Machine-learning estimates, not calculations

Within ML-predicted HSE06, In on B's site next to interstitial C in h-BN (P63/mmc) is found to have a pair binding energy (positive = bound) for n-type limit, E$_{F}$ = E$_{c}$ of 0.82 eV.

Within ML-estimated HSE06, vanadium in an interstitial position complexed with substitutional Mo in c-silicon is found to have a pair binding energy (positive = bound) for (Mo$_{\mathrm{Si}}$–vanadium$_{\mathrm{i}}$)$^{+}$ formed from Mo$_{\mathrm{Si}}^{0}$ + vanadium$_{\mathrm{i}}^{+}$ of 0.92 eV.